Surrogate-model predictions

formula; functional; W_sep [J/m2]
ZnSe(110) (F-43m)/Gd3BiO3(100) (C2/m) junction; surrogate r²SCAN+rVV10; 1.01
Cmce Ga(100) on I41md TaP(101); surrogate r²SCAN+rVV10; 2.13